These calculated values have been blurred a little, so none is exact

With approximate HSE06, we obtain for the Si–C complex (Si$_{\mathrm{Hf}}$–C$_{\mathrm{O}}$) in monoclinic HfO$_{2}$ a binding energy E$_{b}$ (neutral defects, > 0 is attractive) of 1.98 eV.